Ti4AgGeBC (R-3m); ML-DFT (r2SCAN); imaginary dielectric function ε_2 (interband only) at 0.75 eV: 44.9
La2Mn6Sn (P3m1); ML-DFT (r2SCAN); imaginary dielectric function ε_2 (interband only) at 0.75 eV: 49.8
La7Rh4Ir (Cm); ML-DFT (r2SCAN); imaginary dielectric function ε_2 (interband only) at 0.75 eV: 32.8
CaNiIrB2 (I-4m2); ML-DFT (r2SCAN); imaginary dielectric function ε_2 (interband only) at 0.75 eV: 16.9
LiMnIr6 (Fm-3m); ML-DFT (r2SCAN); imaginary dielectric function ε_2 (interband only) at 0.75 eV: 116
Zn6IrIn (R-3m); ML-DFT (r2SCAN); imaginary dielectric function ε_2 (interband only) at 0.75 eV: 43.7
Zn2P2Ir3Ru4 (I4/mmm); ML-DFT (r2SCAN); imaginary dielectric function ε_2 (interband only) at 0.75 eV: 48.5
Sc4TeSe4 (I4/m); ML-DFT (r2SCAN); imaginary dielectric function ε_2 (interband only) at 0.75 eV: 9.2